ML estimates for known or invented materials (not calculations).

According to ML-r2SCAN+rVV10, Si:H glass (29 at.% H, mass density 1.748 g cm⁻³) (remark: a learned potential made the glass) has a formation energy of 0.23 eV/atom. According to ML-r2SCAN+rVV10, Y₀.₆₉Ta₀.₁₈Hf₀.₁₃Ox glass (remark: a learned potential made the glass) has a formation energy of -3.71 eV/atom. According to ML-r2SCAN+rVV10, Si-Al-Ca-O-N glass (cation ratio Si:Al:Ca = 49:39:12, N/(N+O) = 0.22) (remark: a learned potential made the glass) has a formation energy of -2.66 eV/atom. At the ML-r2SCAN+rVV10 level, Ti₀.₄₈Ta₀.₄₁Ga₀.₁₁Ox glass (remark: a learned potential made the glass) shows a formation energy of -3.05 eV/atom. According to ML-r2SCAN, glassy Fe–Ti–Ta (83 at.% Fe, 11 at.% Ti and 6 at.% Ta) (remark: a learned potential made the glass) has a formation energy of 0.08 eV/atom. At the ML-r2SCAN level, amorphous Fe94B2P4 (remark: a learned potential made the glass) shows a formation energy of 0.07 eV/atom. According to ML-r2SCAN+rVV10, amorphous Ta59Hf21Y20 oxide (remark: a learned potential made the glass) has a formation energy of -3.34 eV/atom. At the ML-r2SCAN+rVV10 level, Ta–As–Te–Se glass (13 at.% Ta, 32 at.% As, 27 at.% Te and 28 at.% Se) (remark: a learned potential made the glass) shows a formation energy of -0.17 eV/atom. According to ML-r2SCAN+rVV10, Te₀.₇₄Ta₀.₂₆Ox glass (remark: a learned potential made the glass) has a formation energy of -1.65 eV/atom. At the ML-r2SCAN+rVV10 level, B–N glass (54 at.% B and 46 at.% N, mass density 2.795 g cm⁻³) (remark: a learned potential made the glass) shows a formation energy of -0.84 eV/atom. According to ML-r2SCAN, glassy Fe–La–P (83 at.% Fe, 10 at.% La and 7 at.% P) (remark: a learned potential made the glass) has a formation energy of 0.02 eV/atom. According to ML-r2SCAN+rVV10, HfTiOx glass (Hf:Ti = 73:27) (remark: a learned potential made the glass) has a formation energy of -3.63 eV/atom. At the ML-r2SCAN+rVV10 level, TiHfSiOx glass (Ti:Hf:Si = 41:32:27) (remark: a learned potential made the glass) shows a formation energy of -3.32 eV/atom. At the ML-r2SCAN+rVV10 level, amorphous In55Al26Zn19 oxide (remark: a learned potential made the glass) shows a formation energy of -2.12 eV/atom. According to ML-r2SCAN, glassy Al–P (83 at.% Al and 17 at.% P) (remark: a learned potential made the glass) has a formation energy of -0.09 eV/atom. At the ML-r2SCAN+rVV10 level, SiHfZrOx glass (Si:Hf:Zr = 56:30:14) (remark: a learned potential made the glass) shows a formation energy of -3.25 eV/atom. At the ML-r2SCAN+rVV10 level, amorphous Ti72Zr21Pb7 oxide (remark: a learned potential made the glass) shows a formation energy of -3.30 eV/atom. At the ML-r2SCAN+rVV10 level, amorphous Si70B26P4 oxide (remark: a learned potential made the glass) shows a formation energy of -2.84 eV/atom. According to ML-r2SCAN+rVV10, Si₀.₆₈B₀.₂₄Zr₀.₀₈Ox glass (remark: a learned potential made the glass) has a formation energy of -2.92 eV/atom. According to ML-r2SCAN, amorphous Fe42Co39P19 (remark: a learned potential made the glass) has a formation energy of -0.12 eV/atom. At the ML-r2SCAN+rVV10 level, Zr₀.₇₂Ti₀.₁₁Al₀.₁Hf₀.₀₇Ox glass (remark: a learned potential made the glass) shows a formation energy of -3.60 eV/atom. According to ML-r2SCAN+rVV10, Hf-Si-Sr-O-N glass (cation ratio Hf:Si:Sr = 81:11:8, N/(N+O) = 0.25) (remark: a learned potential made the glass) has a formation energy of -3.09 eV/atom. According to ML-r2SCAN+rVV10, amorphous Sb45Te30Se14S11 (remark: a learned potential made the glass) has a formation energy of -0.06 eV/atom. According to ML-r2SCAN+rVV10, Si-B-O-N glass (cation ratio Si:B = 55:45, N/(N+O) = 0.47) (remark: a learned potential made the glass) has a formation energy of -1.85 eV/atom. According to ML-r2SCAN+rVV10, AlLaBOx glass (Al:La:B = 37:35:28) (remark: a learned potential made the glass) has a formation energy of -3.30 eV/atom. At the ML-r2SCAN+rVV10 level, Zr₀.₄₆Zn₀.₄Hf₀.₀₉W₀.₀₅Ox glass (remark: a learned potential made the glass) shows a formation energy of -2.93 eV/atom. At the ML-r2SCAN+rVV10 level, Si–B–P glass (57 at.% Si, 38 at.% B and 5 at.% P, mass density 2.505 g cm⁻³) (remark: a learned potential made the glass) shows a formation energy of 0.27 eV/atom. According to ML-r2SCAN+rVV10, amorphous Sc76Mg18B6 oxide (remark: a learned potential made the glass) has a formation energy of -3.57 eV/atom. At the ML-r2SCAN+rVV10 level, glassy Al–Si (76 at.% Al and 24 at.% Si, mass density 2.279 g cm⁻³) (remark: a learned potential made the glass) shows a formation energy of 0.17 eV/atom. According to ML-r2SCAN+rVV10, amorphous Te37La24Pb22Si17 oxide (remark: a learned potential made the glass) has a formation energy of -2.15 eV/atom. According to ML-r2SCAN+rVV10, In₀.₄₅Zn₀.₄₄P₀.₀₈Ge₀.₀₃Ox glass (remark: a learned potential made the glass) has a formation energy of -1.80 eV/atom. At the ML-r2SCAN+rVV10 level, In–Ta–H glass (75 at.% In, 8 at.% Ta and 17 at.% H, mass density 1.835 g cm⁻³) (remark: a learned potential made the glass) shows a formation energy of 0.06 eV/atom.